Estimated by a model fitted to DFT

{"formula": "quartz-type GeO2", "case": "pair made of a Be-for-Ge substitution and a Ge monovacancy", "xc": "surrogate HSE", "remark": "shallow levels aren't counted", "transition level above valence band (0/-1) [eV]": 2.77}
{"formula": "quartz (SiO2)", "sg": "P3_221, no. 154", "case": "pair made of a Be interstitial defect and a Cr interstitial defect", "xc": "ML-estimated HSE", "remark": "shallow levels aren't counted", "transition level above valence band (+2/+1) [eV]": 4.13}
{"formula": "monoclinic ZnGaInO4", "sg": "P2/m, no. 10", "case": "pair made of a Te-for-O substitution and a Ga monovacancy, an ordered alloy", "xc": "ML-HSE", "binding energy (positive if they attract) (between neutral defects) [eV]": 4.32}
{"formula": "tetragonal SnO", "case": "pair made of a Cd-for-Sn substitution and a Cl-for-O substitution", "xc": "ML-predicted HSE", "remark": "shallow levels aren't counted", "transition level below conduction band (+1/-1) [eV]": 0.46}
{"formula": "anatase TiO2", "case": "pair made of a Cl-for-O substitution and a Mn interstitial defect", "xc": "ML-predicted HSE", "binding energy (positive if they attract) (Cl_O(+1) + Mn_i(0) → Cl_O–Mn_i(+1)) [eV]": -0.04}
{"formula": "2H-MoS2", "case": "pair made of a C-for-S substitution and a Mn interstitial defect", "xc": "ML-HSE", "binding energy (positive if they attract) (Fermi level at mid-gap) [eV]": 2.07}
{"formula": "sapphire (Al2O3)", "case": "pair made of a Ca-for-Al substitution and a Sn-for-Al substitution", "xc": "estimated HSE", "binding energy (positive if they attract) (Ca_Al(0) + Sn_Al(+1) → Ca_Al–Sn_Al(+1)) [eV]": 0.29}
{"formula": "rutile SnO2", "sg": "P4_2/mnm, no. 136", "case": "pair made of a Si-for-Sn substitution and a Te-for-O substitution", "xc": "surrogate HSE", "binding energy (positive if they attract) (Si_Sn(0) + Te_O(0) → Si_Sn–Te_O(0)) [eV]": 0.84}
{"formula": "wurtzite GaN", "sg": "P6_3mc, no. 186", "case": "vacancy-mediated Cl diffusion on the N sublattice, charge state +3", "xc": "estimated HSE", "migration barrier [eV]": 4}
{"formula": "hexagonal La2O3", "case": "pair made of a C-for-O substitution and a N-for-O substitution", "xc": "ML-HSE", "remark": "shallow levels aren't counted", "transition level above valence band (+3/+1) [eV]": 3.15}
{"formula": "Si2N2O", "sg": "Cmc21", "case": "interstitial Cl next to interstitial N", "xc": "surrogate HSE", "binding energy (positive if they attract) (Cl_i(-1) + N_i(0) → Cl_i–N_i(-1)) [eV]": 1.19}
{"formula": "bulk 2H-WSe2", "sg": "P6_3/mmc, no. 194", "case": "Mo interstitial migration, charge state +2", "xc": "surrogate r²SCAN", "migration barrier [eV]": 1.33}
{"formula": "rhombohedral AlLaO3", "sg": "R-3c, no. 167", "case": "pair made of a Mn-for-La substitution and a N-for-O substitution", "xc": "surrogate HSE", "remark": "shallow levels aren't counted", "transition level above valence band (-1/-2) [eV]": 2.6}
{"formula": "beta-Ga2O3", "sg": "C2/m, no. 12", "case": "pair made of a F-for-O substitution and an I-for-O substitution", "xc": "ML-predicted HSE", "binding energy (positive if they attract) (F_O(+1) + I_O(+3) → F_O–I_O(+4)) [eV]": -0.65}
{"formula": "zinc-blende AlAs", "case": "pair made of a Ga-for-Al substitution and a Na-for-Al substitution", "xc": "ML-estimated HSE", "remark": "shallow levels aren't counted", "transition level above valence band (0/-1) [eV]": 0.49}
{"formula": "zinc-blende CdTe", "sg": "F-43m", "case": "F on Te's site next to Zr on Cd's site", "xc": "ML-estimated HSE", "binding energy (positive if they attract) (between neutral defects) [eV]": 1.06}
{"formula": "monoclinic ZrO2", "case": "pair made of a Sb-for-Zr substitution and a vanadium interstitial defect", "xc": "ML-predicted HSE", "remark": "shallow levels aren't counted", "transition level above valence band (+4/+3) [eV]": 2.2}
{"formula": "monoclinic HfO2", "case": "pair made of a P-for-Hf substitution and a P-for-Hf substitution", "xc": "ML-estimated HSE", "binding energy (positive if they attract) (P_Hf(-3) + P_Hf(-3) → P_Hf–P_Hf(-6)) [eV]": -0.39}
{"formula": "zinc-blende Si0.5Ge0.5", "case": "pair made of a Sn-for-Si substitution and a Zn-for-Ge substitution, an ordered alloy", "xc": "surrogate HSE", "binding energy (positive if they attract) (between neutral defects) [eV]": 0.28}
{"formula": "InP", "sg": "F-43m", "case": "Mn migration by the interstitial mechanism, zinc-blende, charge 0", "xc": "estimated r²SCAN", "migration barrier [eV]": 0.65}
{"formula": "cubic C", "sg": "Fd-3m, no. 227", "case": "pair made of a F interstitial defect and a H interstitial defect", "xc": "ML-estimated HSE", "binding energy (positive if they attract) (F_i(-1) + H_i(+1) → F_i–H_i(0)) [eV]": 2.63}
{"formula": "c-Si", "case": "pair made of a Fe interstitial defect and a Fe interstitial defect", "xc": "ML-HSE", "binding energy (positive if they attract) (Fermi level at mid-gap) [eV]": 0.18}
{"formula": "ZnTe", "sg": "F-43m", "case": "interstitial Cu next to interstitial K", "xc": "ML-predicted HSE", "binding energy (positive if they attract) (Cu_i(-1) + K_i(+1) → Cu_i–K_i(0)) [eV]": 0.6}
{"formula": "HfZrO4", "sg": "Pc", "case": "As on Zr's site next to Y on Hf's site, an ordered alloy", "xc": "surrogate HSE", "binding energy (positive if they attract) (between neutral defects) [eV]": 3.57}
{"formula": "4H-SiC", "case": "pair made of an I-for-Si substitution and a Co interstitial defect", "xc": "ML-predicted HSE", "remark": "shallow levels aren't counted", "transition level below conduction band (+4/+3) [eV]": 2.75}
{"formula": "cubic Sc2O3", "case": "pair made of a C-for-O substitution and a Fe-for-Sc substitution", "xc": "ML-HSE", "binding energy (positive if they attract) (between neutral defects) [eV]": 1.87}
{"formula": "zinc-blende BN", "sg": "F-43m, no. 216", "case": "vacancy-mediated Y diffusion on the B sublattice, charge state -3", "xc": "ML-predicted HSE", "migration barrier [eV]": 3.82}
{"formula": "diamond-cubic Ge", "case": "pair made of a C substitutional and a Sb substitutional", "xc": "estimated HSE", "binding energy (positive if they attract) (C_Ge(0) + Sb_Ge(+1) + 2 e⁻ → C_Ge–Sb_Ge(-1)) [eV]": 0.13}
{"formula": "ZB GaAs", "case": "pair made of a B-for-Ga substitution and a Mn-for-Ga substitution", "xc": "surrogate HSE", "remark": "shallow levels aren't counted", "transition level above valence band (0/-1) [eV]": 0.35}
{"formula": "bixbyite In2O3", "case": "pair made of an In monovacancy and an O interstitial", "xc": "ML-estimated HSE", "binding energy (positive if they attract) (v_In(0) + O_i(0) → v_In–O_i(0)) [eV]": 1.52}
{"formula": "cubic Cu2O", "sg": "Pn-3m, no. 224", "case": "pair made of a Ge-for-Cu substitution and a Cu monovacancy", "xc": "ML-estimated HSE", "binding energy (positive if they attract) (Ge_Cu(+1) + v_Cu(-1) → Ge_Cu–v_Cu(0)) [eV]": 0.76}
{"formula": "fluorite-type CaF2", "sg": "Fm-3m, no. 225", "case": "Au interstitial migration, charge state -1", "xc": "ML-HSE", "migration barrier [eV]": 1.02}